These calculated values have been blurred a little, so none is exact.

The short answer is that the approximate DFT (r2SCAN) vacancy formation energy for W migration by the vacancy mechanism in Nb (Im-3m, bcc, on Nb's site, paired with a vacancy of Nb) is 3.15 eV.
In approximate DFT (r2SCAN), the vacancy formation energy associated with migration of the Co_W–V_W pair in wolfram (Im-3m, bcc) is 3.4 eV.
The value we adopt for the approximate DFT (r2SCAN) vacancy formation energy of migration of the Zn_Nb–V_Nb pair in niobium metal (Im-3m, bcc) is about 3.0 eV.
In approximate DFT (r2SCAN), the vacancy formation energy associated with In migration by the vacancy mechanism in Pt (Fm-3m, fcc, on Pt's site, paired with a vacancy of Pt) is about 0.4 eV.
The vacancy formation energy for Ru migration by the vacancy mechanism in Pt (Fm-3m, fcc, on Pt's site, paired with a vacancy of Pt) (remark: The final single points moved r2SCAN's barrier by -0.27 eV, so it depends on the k-points, or on which electronic state a run finds), according to approximate DFT (r2SCAN), is about 0.3 eV.
For the vacancy formation energy for migration of the Ta_Mo–V_Mo pair in molybdenum (Im-3m, bcc), the approximate DFT (r2SCAN) value is about 3.33 eV.
System: migration of the Pd_Ni–V_Ni pair in nickel (Fm-3m, fcc); functional: approximate DFT (r2SCAN); vacancy formation energy: 1.82 eV.
